Surrogate-model predictions

Calculations on NbTe4(100)/YPtSb(110) with ML-r2SCAN+rVV10 (remark: this method failed a lab check: work of separation) yield a work of separation per unit area of 1 J/m2.